# Output of a DFT surrogate for materials that may not exist (not simulated directly)

crystal & symmetry & theory & remark & predicted band-gap energy [eV] \\
\hline
PrAs5S14 & Pmna & ML-r2SCAN+U & 4f levels left out & 1.81 \\
CaPt10Cu18Zn3 & P4/mmm & ML-r²SCAN & - & 0.00 \\
trigonal Pt$_{3}$CuAg$_{2}$ & P$\bar{3}$m1, no. 164 & ML-r2SCAN+rVV10 & - & 0.00 \\
trigonal LiGeSbF$_{6}$ & P3, no. 143 & ML-r2SCAN+rVV10 & - & 4.71 \\
Sr3Ni2O6 & R-3c & ML-r2SCAN+U+rVV10 & - & 1.69 \\
orthorhombic Li$_{4}$Y$_{3}$As$_{4}$ & Immm, no. 71 & ML-r2SCAN+rVV10 & - & 0.00 \\
Zn6In & P4/mmm & ML-r²SCAN & - & 0.00 \\
orthorhombic Li$_{5}$In$_{5}$Si$_{5}$S$_{8}$O$_{12}$ & Pnma, no. 62 & ML-r²SCAN & - & 2.65 \\